# Output of a DFT surrogate for materials that may not exist

Calculations on CoRhZr (No. 63) with ML-r²SCAN yield a shear modulus μ of 64 GPa.
Calculations on PdSn4 (I41/acd) with ML-r²SCAN yield a shear modulus μ of 24.3 GPa.
With ML-r²SCAN, we obtain for Sr2Ta5Al5Ni4 (Fddd) a shear modulus μ of 56 GPa.
With ML-r2SCAN+U, we obtain for thortveitite-type Mn2As2O7 a shear modulus μ of 42.8 GPa.
With ML-r²SCAN, we obtain for W3Sc2BaN6 (No. 5) a shear modulus μ of 109 GPa.
Calculations on Ca2Zr2As3Pd5 (No. 123) with ML-r2SCAN+rVV10 yield a shear modulus μ of 46.1 GPa.
Calculations on TaTi2Hf3N6 (No. 160) with ML-r²SCAN yield a shear modulus μ of 172 GPa.
With ML-r2SCAN+rVV10, we obtain for Au6Bi3Sr2Ba4 (No. 6) a shear modulus μ of 20.3 GPa.
Calculations on Nb2TiTa4Sc2Se18 (No. 123) with ML-r²SCAN yield a shear modulus μ of 23.2 GPa.
Calculations on SrV4S8 (P3m1) with ML-r²SCAN yield a shear modulus μ of 25.6 GPa.
With ML-r²SCAN, we obtain for Nb7V3Ge6B4Mo6 (No. 12) a shear modulus μ of 129 GPa.
Calculations on TiCr2O7 (No. 5) with ML-r2SCAN+U yield a shear modulus μ of 43.6 GPa.